Estimated by a model fitted to DFT

orthorhombic HfO2 in Pca21, indium interstitial migration, polar orthorhombic, charge state +3 by estimated hybrid DFT (HSE06) -> migration barrier 2.29 eV